Crystal  Symmetry  System  Functional  Remark  Result
Ba5(PO4)3F  P63/m  F migration by the interstitial mechanism, charge: -1, path: the easiest  ML-HSE06 on a learned potential's paths  -  barrier height for migration 0.1 eV
Cmcm Pd3Te2(010) on P-3m1 SnSe2(0001)  -  -  ML-r2SCAN+rVV10 with HSE06 band edges  this method failed a lab check  n-type Schottky barrier 0.2 eV
RhAu (110) surface  Pm-3m  -  ML-r2SCAN  -  work function Φ 5.2 eV
Sc2TeSe2  Fdd2  As on Se's site, in the growth that favours it most  ML-r2SCAN+rVV10 with HSE06 band edges  further charges may be stable  defect formation enthalpy with the Fermi energy at midgap 0.6 eV
C3H5F5O2S  P2_1/c  -  ML-r2SCAN+rVV10  -  rigidity modulus 5 GPa
Hf4C3N (118) surface  I4/mmm  -  ML-r2SCAN  -  work function Φ 3.3 eV
a-SiO2/a-HfO2 heterostructure with a ternary oxide interlayer of 75 cation% B and 25 cation% Sn  -  -  ML-r2SCAN  a learned potential made the glass; this method failed a lab check; the HfO2 is largely crystalline  threshold voltage shift ΔVth -0.13 V
Rh(111)–Ta2O5(100) interface  -  -  ML-r2SCAN+rVV10 with HSE06 band edges  -  n-type Schottky barrier 1.2 eV
VZn2BiO6  P-1  Vac(Zn) (q = 0), at the Zn-rich extreme  ML-r2SCAN  -  formation energy E_f 5.9 eV
W7CoV2Al3  P4/mmm  -  ML-r2SCAN  without LO-TO splitting  highest phonon wavenumber at q = 0 (without LO–TO splitting) 378 cm^-1
Bi6Nb5 (10-12) surface  P6_3/mcm  -  ML-RPBE  -  C adsorption energy (RPBE) 2.0 eV
Pt4Hf3BaGe4  P-43m  V(Hf) (q = 0), at the Hf-rich extreme  ML-r2SCAN  -  formation energy E_f 4.5 eV